Surrogate-model predictions

surrogate r²SCAN+rVV10 run on SrMg(111) on top of Ta2GaC(0001) finished: work of separation = 2.51 J/m²
surrogate r²SCAN+rVV10 run on Hf5Si3(10-10) on top of orthorhombic BiVO4(010) (remark: this method failed a lab check: work of separation) finished: work of separation = 3.2 J/m²
surrogate r²SCAN+rVV10 run on Sr2Ru3O10(100) on top of ScS(100) finished: work of separation = 3.35 J/m²
surrogate r²SCAN+rVV10 run on Li2S(111) on top of PbF2(111) finished: work of separation = 0.97 J/m²
surrogate r²SCAN+rVV10 run on YPt3(100) on top of BaTe(100) (remark: this method failed a lab check: work of separation) finished: work of separation = 1.56 J/m²
surrogate r²SCAN+rVV10 run on Pd3S(001) on top of Mo2GaC(0001) finished: work of separation = 3.61 J/m²
surrogate r²SCAN+rVV10 run on P63/mmc WB2(10-12) on P63/mmc MoTe2(0001) (remark: this method failed a lab check: work of separation) finished: work of separation = 0.94 J/m²
surrogate r²SCAN+rVV10 run on NiAs(10-11) on top of YCuO2(10-10) (remark: this method failed a lab check: work of separation) finished: work of separation = 1.12 J/m²
surrogate r²SCAN+rVV10 run on MgF2(101) on top of SrMg2As2(10-11) finished: work of separation = 0.6 J/m²
surrogate r²SCAN+rVV10 run on Ta(100) on top of CuGaSe2(110) (remark: this method failed a lab check: work of separation) finished: work of separation = 2.92 J/m²
surrogate r²SCAN+rVV10 run on ScB12(111) on top of Mg3Sb2(0001) (remark: this method failed a lab check: work of separation) finished: work of separation = 1.93 J/m²
surrogate r²SCAN+rVV10 run on Ta-terminated Ta2AlC(0001) (211 MAX type)/Pt(001) interface (remark: this method has passed no lab check, and failed one on pairs that react) finished: work of separation = 6.72 J/m²
surrogate r²SCAN+rVV10 run on V(100) on top of AlTi4N3(0001) finished: work of separation = 4.11 J/m²
surrogate r²SCAN+rVV10 run on Au(111) on top of MgSiAs2(001) (remark: this method failed a lab check: work of separation) finished: work of separation = 1.56 J/m²
surrogate r²SCAN+rVV10 run on Zr3O(10-11) on top of Na(110) finished: work of separation = 1.07 J/m²
surrogate r²SCAN+rVV10 run on AuSn(10-11) on top of La2O2S(0001) (remark: this method failed a lab check: work of separation) finished: work of separation = 0.66 J/m²